Values estimated by a neural network for materials that may not exist.

Q: What does ML-r²SCAN, against HSE06's band edges give for Pd on Ga's site in La3Ga5O12 in Ia-3d?
A: The deepest defect energy level (above the VBM or below the CBM, whichever is closer) is 2.28 eV.

Q: What does ML-r²SCAN, against HSE06's band edges give for the point defect Pb_{Bi} in monoclinic Bi2(SeO3)2(SeO4) in C2/c?
A: The deepest defect energy level (above the VBM or below the CBM, whichever is closer) is 1.29 eV.

Q: What does ML-r²SCAN+rVV10, against HSE06's band edges give for the point defect Na_{i} in trigonal InGeSe3 in P-31m?
A: The deepest defect energy level (above the VBM or below the CBM, whichever is closer) is 0.169 eV.

Task: estimate the ML-r²SCAN+rVV10, against HSE06's band edges result for the point defect As_{Se} in tetragonal Zn3BeSe4 in I-42m.
Answer: deepest defect energy level (above the VBM or below the CBM, whichever is closer) 0.88 eV

Task: estimate the ML-r²SCAN, against HSE06's band edges result for the point defect P_{Se} in orthorhombic NaLi2AlSe3 in Pnma.
Answer: deepest defect energy level (above the VBM or below the CBM, whichever is closer) 1.47 eV

Q: What does ML-r²SCAN, against HSE06's band edges give for the point defect Pb_{Sb} in cubic Ga7AlSb8 in F-43m?
A: The deepest defect energy level (above the VBM or below the CBM, whichever is closer) is 0.134 eV.

Q: What does ML-r²SCAN, against HSE06's band edges give for the point defect Si_{P} in orthorhombic GaAl3P4 in Pmn21?
A: The deepest defect energy level (above the VBM or below the CBM, whichever is closer) is 0.66 eV.

Q: What does ML-r²SCAN+rVV10, against HSE06's band edges give for the point defect H_{i} in tetragonal HgBeTe2 in P42/m?
A: The deepest defect energy level (above the VBM or below the CBM, whichever is closer) is 0.79 eV.